These calculated values have been blurred a little, so none is exact.

For Mg on Al's site next to N on O's site in rhombohedral LaAlO3 (R-3c), the approximate HSE06 pairing energy (positive means attraction) for Fermi level at the conduction band minimum is -0.51 eV.
Modelling boron substituted for aluminum or gallium at the interface between AlAs and the GaAs(001) substrate (1.56·10¹⁴ at./cm²) with approximate HSE06, one finds that the relative energy (Al site in bulk-like AlAs vs. main interface site) is 0.1 eV.
The short answer is that the approximate HSE06 pairing energy (positive means attraction) for neutral defects for a pair made of the silicon self-interstitial and a substitutional gold dopant in Si (remark: Au_Si–Si_i(0) has rearranged away from the named sites) is about 3.76 eV.
Note on sulfur substituted for germanium or silicon at the interface of Si0.75Ge0.25 grown on Si(110) (0.6·10¹⁴ at./cm²) (remark: the alloy is an ordered stand-in): ΔE_seg (Si0.75Ge0.25 bulk → interface) with approximate r2SCAN is about 0.0 eV.
The entry for the HfPd3/β-Ga2O3(100) interface (remark: this method failed its lab check) records the approximate r²SCAN with HSE06 band edges n-type barrier height as 0.47 eV.
With the approximate r2SCAN functional, the transfer energy from bulk Si to bulk Si0.75Ge0.25 for the Br interstitial at the interface between Si0.75Ge0.25 and the Si(110) substrate (1.19·10¹⁴ at./cm²) (remark: another sort of site lies lower; the alloy is an ordered stand-in) works out to -0.1 eV.
The approximate HSE06 functional places the Ev(Si0.5Ge0.5) - Ev(Si) for the interface between the Si0.5Ge0.5 film and the Si(001) substrate (remark: the alloy is an ordered stand-in) at 0.35 eV.
We consider the amorphous Hf2La2O7/InGaP2 interface (remark: a learned potential made the glass; this method failed its lab check), for which the approximate r²SCAN with hybrid band edges conduction-band offset ΔEc (insulator relative to the semiconductor) is about 2.0 eV.
Question: For Cl on Se's site next to Cl on Se's site in 2H-WSe2 (P63/mmc), what is the pairing energy (positive means attraction) for neutral defects in approximate HSE06? Answer: 0.7 eV.
Q: What is the approximate r2SCAN ΔE_seg (bulk Si → interface) for Bi in place of Ge or Si at the interface of Si0.75Ge0.25 on Si(001) (1.69×10¹⁴ per cm²) (remark: the alloy is an ordered stand-in)? A: about -0.04 eV.
The short answer is that the approximate r²SCAN+rVV10 with HSE06 band edges Ev(film) - Ev(substrate) for F-43m AlAs(110) on P63/m Si3N4(10-10) is about 0.57 eV.
If approximate HSE06 is used for selenium substituted for arsenic or phosphorus at the interface between In0.5Ga0.5As and the InP(001) substrate (1.43·10¹⁴ at./cm²), the resulting ΔE_seg (InP bulk → interface) is 0.00 eV.
The approximate HSE06 data give the pairing energy (positive means attraction) for neutral defects for a pair made of a fluorine dopant on an oxygen site and an aluminum dopant on an yttrium site in cubic Y2O3 as about 0.74 eV.
Applied to Pt(001) on LiYF4(112) (scheelite structure), approximate r²SCAN+rVV10 with HSE06 band edges gives the n-type barrier height as 4.79 eV.
When a pair made of a gallium vacancy and a beryllium dopant on a gallium site in GaAs (remark: Be_Ga–v_Ga(0) can rearrange into a lower defect; the host may rearrange around Be_Ga–v_Ga(0); Be_Ga–v_Ga can rearrange into a lower defect; v_Ga can rearrange into a lower defect) is treated with approximate HSE06, the pairing energy (positive means attraction) for neutral defects is about 0.56 eV.
The approximate r²SCAN+rVV10 number for the work of interfacial separation of cubic Xe(100) covered by cubic Rb2Te(111) is 0.20 J/m^2.
Note on B1 NdTe(100) deposited on hexagonal MoSe2(0001) (remark: this method failed a lab check: a barrier's change between two metals on one substrate; 4f levels left out): p-type barrier height with approximate r²SCAN+rVV10 with HSE06 band edges is 1.20 eV.
Using approximate r2SCAN, we find that the pairing energy (positive means attraction) for (P_Ge-P_Ge)^0 formed from P_Ge^- + P_Ge^+ for a pair made of a phosphorus dopant on a germanium site and a phosphorus dopant on a germanium site in α-quartz GeO2 (P3121) (remark: the host may rearrange around P_Ge–P_Ge(0); the host may rearrange around P_Ge(-1)) is about 0.77 eV.
